Machine-learning estimates, not calculations

zinc-blende GaAs in F-43m, C on As's site next to Ge on Ga's site | ML-HSE06 | E_bind for neutral pair from neutral constituents (energy cost of separating the pair): 1.69 eV
HfSiO₄ in I4₁/amd, complex of Fe on the Hf site and Ga on the Hf site | estimated HSE06 | E_bind for Fe(Hf) (q = -1) + Ga(Hf) (q = -1) → (Fe(Hf)-Ga(Hf)) (q = -2) (energy cost of separating the pair): -0.23 eV
ZrO2 in P21/c, Se migration by the interstitial mechanism, monoclinic, charge 0 | ML-HSE06 | migration barrier: 2 eV
wurtzite GaN in P6₃mc, complex of Sn on the Ga site and a C interstitial | ML-HSE06 (remark: shallow levels aren't counted) | (2+/1+) thermodynamic transition level above the valence band edge: 1.29 eV
cubic Y2O3 in Ia-3, vacancy of O next to interstitial Cu | ML-predicted HSE06 (remark: shallow levels aren't counted) | (1−/2−) thermodynamic transition level above the valence band edge: 5.52 eV
c-Si, complex of a Pd substitutional and a Ni interstitial | ML-predicted HSE06 | E_bind for Fermi energy at mid-gap (energy cost of separating the pair): 0.5 eV
wurtzite AlN, complex of Hf on the Al site and a Li interstitial | estimated HSE06 (remark: shallow levels aren't counted) | (2+/1+) thermodynamic transition level below the conduction band edge: 1.52 eV
HfO₂ in Pca2₁, complex of Cu on the Hf site and a Mn interstitial | estimated HSE06 (remark: shallow levels aren't counted) | (3−/4−) thermodynamic transition level below the conduction band edge: 0.82 eV
h-BN, complex of Cd on the B site and F on the N site | ML-HSE06 | E_bind for Cd(B) (q = -1) + F(N) (q = 0) → (Cd(B)-F(N)) (q = -1) (energy cost of separating the pair): 2.67 eV
zinc-blende GaSb in F4̄3m, complex of Si on the Ga site and a Fe interstitial | ML-estimated HSE06 (remark: shallow levels aren't counted) | (2+/1+) thermodynamic transition level above the valence band edge: 0.01 eV
Si2N2O in Cmc21, S on N's site next to interstitial Li | ML-predicted HSE06 | E_bind for neutral pair from neutral constituents (energy cost of separating the pair): 2.91 eV
zinc-blende CdTe in F-43m, F on Te's site next to interstitial vanadium (V, which isn't a vacancy) | ML-predicted HSE06 | E_bind for F(Te) (q = +1) + vanadiumᵢ (q = +1) → (F(Te)-vanadiumᵢ) (q = +2) (energy cost of separating the pair): 0.16 eV
zinc-blende GaP, complex of Na on the Ga site and a H interstitial | ML-HSE06 | E_bind for neutral pair from neutral constituents (energy cost of separating the pair): 2.75 eV
diamond-cubic Ge, Ta diffusing interstitially, q=-1 | ML-estimated r2SCAN | migration barrier: 1.54 eV
wurtzite ZnO, complex of a vacant Zn site and a F interstitial | ML-predicted HSE06 (remark: shallow levels aren't counted) | (1−/2−) thermodynamic transition level above the valence band edge: 1.77 eV
rock-salt TiC, vacancy-assisted diffusion of substitutional F on C sites | surrogate r2SCAN | migration barrier: 3.2 eV